Estimated by a model fitted to DFT

formula	method	work of separation (WoS) [J m-2]
tetragonal InGaAs2 (001) [zincblende (100)] covered by tetragonal BaZrN2 (001)	ML-r²SCAN+rVV10	1.39
tetragonal BiOCl (001) covered by rhombohedral CaGa2As2 (10-14)	ML-r²SCAN+rVV10	0.44